Crystal; Symmetry; System; Method; Remark; Result
Ho₀.₈Zr₀.₂O₁.₃₇N₀.₁₅/4H-SiC stack; -; -; ML-r²SCAN with hybrid band edges; "a learned potential made the glass; this method failed a lab check; 4f levels left out"; band offset CBM(Ho₀.₈Zr₀.₂O₁.₃₇N₀.₁₅) − CBM(4H-SiC) 0.06 eV
In₄GeBi₂Te; I-42m; -; ML-DFT-HSE06; -; estimated electronic band gap 0.00 eV
Cs2SnF6; P42/mnm; (110) surface; ML-DFT-r2SCAN; -; VBM depth below vacuum 8.32 eV
amorphous Nb61Si39 oxynitride with 68% N; -; -; ML-r²SCAN+rVV10; a learned potential made the glass; Young modulus 147 GPa
CrPoI; C2/m; -; ML-r²SCAN+rVV10; -; K0 23.9 GPa
Au(111) on CaMoO4(001) (scheelite structure); -; -; ML-r²SCAN+rVV10 with HSE06 band edges; -; ΦBn 1.17 eV
Ba₂BiTe₂AsO₁₂; Cmc2₁; -; ML-r²SCAN+rVV10; -; isotropic average of the lattice thermal conductivity tensor at 300 K without isotopic disorder (phonon Boltzmann equation, r2SCAN meta-GGA) 1.50 W m-1 K-1
Mn₄Nb₂Co₃; P2/m; -; ML-PBEsol with spin–orbit coupling; -; electrical resistivity at 300 K 105 uOhm cm
SiO₂ with a Be₃Hf overlayer; -; -; ML-DFT-r2SCAN; a learned potential made the glass; unrelaxed W_sep 2.60 J/m²
Im-3m Na(110)/R-3 ZnSnF₆(11-20) interface; -; -; ML-r²SCAN+rVV10; this method failed a lab check; work of separation 2.37 J/m²
C₁₄H₁₃N₅OZn; P-1; -; ML-DFT-r2SCAN; -; electron effective mass 6.5 m0
Ti4VMg5; Pmmm; -; ML-DFT-r2SCAN; -; E_form 0.06 eV atom⁻¹